Predictions of a model fitted to DFT for known or invented materials (not first-principles results):

Crystal, Space group, Theory, Volume [Å³ per atom]
ErGa2, P6/mmm, ML-r²SCAN, 20
K3HTe, Pm-3m, ML-r²SCAN, 31
Rb2MgTe2, Ibam, ML-r2SCAN+rVV10, 40
V11Co4In9, Cmmm, ML-r²SCAN, 16
Li16W7MoO32, C2, ML-r2SCAN+U, 11
Np5Bi7, C2/m, ML-r²SCAN, 32
Rb4CdV5O15Cl, P4, ML-r²SCAN, 18
NaMoTeS, P-1, ML-r2SCAN+rVV10, 21
LaLiSe2, Cm, ML-r²SCAN, 26
Sr2InVO6, Cmmm, ML-r²SCAN, 13
SiB4CAs4, R3m, ML-r²SCAN, 13
Au7CuSi16, Fm-3m, ML-r²SCAN, 18
Ga6Pb24Br20O23, P2_1/c, ML-r2SCAN+rVV10, 23
GaZnSr3, Pm-3m, ML-r2SCAN+U, 35
GeTe9, P21/m, ML-HSE06, 34
Rb2Gd2AlCl8F3, Fdd2, ML-r²SCAN, 26